Estimated by a model fitted to DFT

ML-estimated HSE06 predicts that the Mn_Zn-Ni_i pair in wurtzite ZnO (P63mc) has a binding energy (positive if they attract) (between neutral defects) of 0.43 eV.
estimated HSE06 predicts that the 1NN complex of an interstitial Co atom with a single Re atom replacing Ti in rutile TiO2 has a pair binding energy (Re_Ti(0) + Co_i(+1) → Re_Ti–Co_i(+1)) of 0.25 eV.
ML-estimated HSE06 predicts that interstitial Ge carrying total charge -2 in InP (zinc-blende) has a kinetic barrier to long-range diffusion of 1.24 eV.
surrogate HSE06 gives a Cd atom occupying a Zr site beside a C atom occupying a Si site in ZrSiO4 (I41/amd) (remark: shallow levels aren't counted) a transition level below conduction band (0/-1) of 5.43 eV.
surrogate HSE06 predicts that As on N's site next to P on Al's site in wurtzite AlN has a binding energy associated with As_N(0) + P_Al(0) → As_N–P_Al(0) of 1.3 eV.
ML-HSE06 predicts that the nearest-neighbour pair of the Si_O substitutional defect and a single Sc atom replacing In in bixbyite In2O3 (remark: shallow levels aren't counted) has a ε(+6/+4) referenced to the valence band edge of 1.4 eV.
surrogate HSE06 gives an interstitial H atom and one Nb atom in place of a host Hf atom side by side in ferroelectric orthorhombic HfO2 (remark: shallow levels aren't counted) a position of the 0/-1 level above the VBM of 4.13 eV.
surrogate HSE06 gives Ta on Al's site next to a vacancy of O in rhombohedral LaAlO3 a binding energy, neutral complex from neutral partners of 0.91 eV.
estimated HSE06 predicts that a Re_In substitution next to a strontium atom occupying a gallium site in InGaZnO4 (P2/m) (an ordered alloy) has a charge-neutral pair binding energy of 2.68 eV.
ML-predicted HSE06 gives the nearest-neighbour configuration of Si on the O sublattice and the Te_O substitutional defect in α-quartz SiO2 (remark: shallow levels aren't counted) a ε(+1/0) above the valence band maximum of 3.19 eV.
estimated HSE06 gives the Y-on-Sc substitution adjacent to interstitial Li in cubic Sc2O3 (Ia-3) a binding energy (positive if they attract) (between neutral defects) of 0.11 eV.
ML-HSE06 gives Fe on Sn's site next to Si on O's site in rutile SnO2 a binding energy for E_F pinned at the valence band's top of 0.2 eV.